Estimates, from a fitted model

Table. ML-estimated band gap [eV].
Cd3N1.8C0.2: 0.76
KBCu2O3Br2: 2.9
MoWO4: 0.9
CsBa2Ta3O10: 3.6
Ga5SiSb3Te: 0.9
GdCuO2: 3.6
Sr0.06Pb2.94O4 (#135): 2.2
Al2GeTe3: 1.3